Machine-learning estimates, not calculations

crystal & theory & interface separation energy [J m⁻²] \\
\hline
CoSi$_2$(110) (Fm-3m)/HgPo(110) (Fm-3m) & estimated r²SCAN+rVV10 & 1.64 \\
V(110) (Im-3m)/Ti$_3$Al(10-10) (P6$_3$/mmc) & estimated r²SCAN+rVV10 & 4.5 \\